Values estimated by a neural network for materials that may not exist (not first-principles results):

[ML-r²SCAN+rVV10 with HSE06 band edges] monolayer MoS2 on Cr(100) (remark: this method failed a lab check): electron injection barrier = 1.0 eV
[ML-r²SCAN+rVV10 with HSE06 band edges] In(001)/1L-HfSe2 contact (remark: this method failed a lab check): electron injection barrier = 0.2 eV
[ML-r²SCAN+rVV10 with HSE06 band edges] monolayer α-In2Se3 (octahedral In down) on 1T-TaSe2 (remark: this method failed a lab check): electron injection barrier = -0.1 eV
[ML-r²SCAN+rVV10 with HSE06 band edges] Ru(11-20)/1L-antimonene contact (remark: this method failed a lab check): electron injection barrier = 1.0 eV
[ML-r²SCAN+rVV10 with HSE06 band edges] monolayer phosphorene on TaN(110) (remark: this method failed a lab check): electron injection barrier = 0.6 eV
[ML-r²SCAN+rVV10 with HSE06 band edges] ZrSiTe/1L-ZrS2 contact (remark: this method failed a lab check): electron injection barrier = 0.3 eV
[ML-r²SCAN+rVV10 with HSE06 band edges] TiS2/1L-MoS2 contact (remark: this method failed a lab check): electron injection barrier = 1.6 eV
[ML-r²SCAN+rVV10 with HSE06 band edges] Mo(111)/1L-SnSe2 contact (remark: this method failed a lab check): electron injection barrier = 0.3 eV
[ML-r²SCAN+rVV10 with HSE06 band edges] Au(100)/1L-HfSe2 contact (remark: this method failed a lab check): electron injection barrier = 0.3 eV
[ML-r²SCAN+rVV10 with HSE06 band edges] As(0001)/1L-Bi2Te3 contact (remark: this method failed a lab check): electron injection barrier = -0.6 eV
[ML-r²SCAN+rVV10 with HSE06 band edges] monolayer WSSe (Se side down) on Sn(100) (remark: this method failed a lab check): electron injection barrier = 1.0 eV
[ML-r²SCAN+rVV10 with HSE06 band edges] monolayer Bi2Se3 on Mo(110) (remark: this method failed a lab check): electron injection barrier = -0.5 eV
[ML-r²SCAN+rVV10 with HSE06 band edges] monolayer h-BN on Pt3Sn(111) (remark: this method failed a lab check): electron injection barrier = 3.6 eV
[ML-r²SCAN+rVV10 with HSE06 band edges] Co(10-10)/1L-Sb2Te3 contact (remark: this method failed a lab check): electron injection barrier = -0.3 eV
[ML-r²SCAN+rVV10 with HSE06 band edges] TaS2/1L-BiOCl contact (remark: this method failed a lab check): electron injection barrier = 1.4 eV
[ML-r²SCAN+rVV10 with HSE06 band edges] TiTe2/1L-Bi2Te3 contact (remark: this method failed a lab check): electron injection barrier = -0.1 eV
[ML-r²SCAN+rVV10 with HSE06 band edges] monolayer SnSe on NbN(100) (remark: this method failed a lab check): electron injection barrier = 0.3 eV
[ML-r²SCAN+rVV10 with HSE06 band edges] Cu(100)/1L-Bi2Se3 contact (remark: this method failed a lab check): electron injection barrier = -0.8 eV
[ML-r²SCAN+rVV10 with HSE06 band edges] monolayer antimonene on Ti(11-20) (remark: this method failed a lab check): electron injection barrier = 1.3 eV
[ML-r²SCAN+rVV10 with HSE06 band edges] VS2/1L-MoSSe (Se side down) contact (remark: this method failed a lab check): electron injection barrier = 1.7 eV
[ML-r²SCAN+rVV10 with HSE06 band edges] monolayer PtS2 on Co(10-10) (remark: this method failed a lab check): electron injection barrier = 1.3 eV
[ML-r²SCAN+rVV10 with HSE06 band edges] monolayer GaTe on Ir(111) (remark: this method failed a lab check): electron injection barrier = 0.8 eV
[ML-r²SCAN+rVV10 with HSE06 band edges] NiSi2(111)/1L-PtSe2 contact (remark: this method failed a lab check): electron injection barrier = 0.8 eV
[ML-r²SCAN+rVV10 with HSE06 band edges] PdBi2/1L-SnSe contact (remark: this method failed a lab check): electron injection barrier = 0.6 eV
[ML-r²SCAN+rVV10 with HSE06 band edges] TiTe2/1L-ZrNCl contact (remark: this method failed a lab check): electron injection barrier = 0.4 eV
[ML-r²SCAN+rVV10 with HSE06 band edges] NiTe2/1L-MoSSe (S side down) contact (remark: this method failed a lab check): electron injection barrier = 0.4 eV
[ML-r²SCAN+rVV10 with HSE06 band edges] monolayer PdS2 on RhTe2 (remark: this method failed a lab check): electron injection barrier = 1.0 eV
[ML-r²SCAN+rVV10 with HSE06 band edges] Al(100)/1L-ZrS3 contact (remark: this method failed a lab check): electron injection barrier = 0.1 eV
[ML-r²SCAN+rVV10 with HSE06 band edges] NbC(100)/1L-MoSi2N4 contact (remark: this method failed a lab check): electron injection barrier = 0.0 eV
[ML-r²SCAN+rVV10 with HSE06 band edges] Tl(0001)/1L-SnS contact (remark: this method failed a lab check): electron injection barrier = 0.6 eV
[ML-r²SCAN+rVV10 with HSE06 band edges] Ta(110)/1L-PtS2 contact (remark: this method failed a lab check): electron injection barrier = 1.9 eV
[ML-r²SCAN+rVV10 with HSE06 band edges] monolayer MoSSe (Se side down) on V(110) (remark: this method failed a lab check): electron injection barrier = 1.0 eV